Q: What does ML-r2SCAN with HSE06 band edges give for Al vacancy in InAl3P4 (P-43m) (in the growth that favours it most) (remark: further charges may be stable)?
A: The formation energy with the Fermi level at midgap is 3.5 eV.

Task: estimate the ML-r2SCAN result for the a-HfO2–MgNi interface (remark: a learned potential made the glass).
Answer: ideal work of separation with unrelaxed surfaces 2.0 J m⁻²